crystal, theory, Schottky barrier Φn [eV]
zircon-structured hafnium silicate (101)/lead(001) interface, ML-r2SCAN+rVV10 with HSE06 band edges, 3.6
CuZn(110) on LaScO3(010) (orthorhombic perovskite structure), ML-r2SCAN+rVV10 with HSE06 band edges, 3.0
titanium dioxide (001) (anatase type)/zinc(0001) interface, ML-r2SCAN+rVV10 with HSE06 band edges, 0.1
zircon-structured scandium phosphate (100)/silver(111) interface, ML-r2SCAN+rVV10 with HSE06 band edges, 2.0
Ti-terminated orthorhombic perovskite-structured calcium titanate (010)/platinum(111) interface, ML-r2SCAN+rVV10 with HSE06 band edges, 1.1
B-type pentoxide-structured tantalum pentoxide (111)/nickel(111) interface, ML-r2SCAN+rVV10 with HSE06 band edges, 1.2
rock salt-structured sodium fluoride (001)/hafnium(0001) interface, ML-r2SCAN+rVV10 with HSE06 band edges, 2.2
B-type pentoxide-structured tantalum pentoxide (111)/Pt3Sn(111) interface, ML-r2SCAN+rVV10 with HSE06 band edges, 1.5
orthorhombic perovskite-structured lanthanum gallate (120)/gold(111) interface, ML-r2SCAN+rVV10 with HSE06 band edges, 3.0
Co(0001) on SrF2(111) (fluorite structure), ML-r2SCAN+rVV10 with HSE06 band edges, 3.5
rutile-structured tin dioxide (101)/titanium nitride (001) interface, ML-r2SCAN+rVV10 with HSE06 band edges, -0.4
spinel-structured magnesium aluminate (001)/zinc(0001) interface, ML-r2SCAN+rVV10 with HSE06 band edges, 3.2